# Approximate values from a learned model for real and hypothetical materials (not first-principles results)

[ML-r²SCAN + spin-orbit coupling] Cs2Rb3KBr6 (C2/m): linear spin-splitting coefficient of the conduction band = 0.0000 eV Å
[ML-r²SCAN+rVV10] ordered Mg0.25Cd0.75S (1 2 0) (Pmn2_1): predicted band gap energy at the crystal face = 2.10 eV
[ML-r²SCAN] Ti4TaMn5 (P4/mmm): hyperbolic bandwidth = 0.000 eV
[ML-HSE06] CoNiAsO4F (P2_1/m): electronic part of the polarisability (αel) = 9.6 Å³ per formula unit